an ML model of a dielectric-dependent hybrid with spin–orbit coupling gives the β-AlₓIn₁₋ₓGaO₃ (x = 0.5)/β-(AlₓGa₁₋ₓ)₂O₃ (x = 0.75) interface on β-Al₀.₇₅Ga₁.₂₅O₃(001) (remark: this method failed a lab check) a valence band discontinuity ΔEv (positive if higher in β-Al₀.₅In₀.₅GaO₃) of 0.63 eV.
ML-r2SCAN gives Li2PbTeS4 (Ama2) a high-frequency relative permittivity of 8.3.
ML-r2SCAN predicts that Zr₂Ta₃Co₃Tc₄Ir₃Pt₃ (Pmmm) has a plasma frequency ωp of 3.18 eV.
ML-r2SCAN gives HfTiO4 (I41/amd) an electron effective mass m* of 1.51 m_0.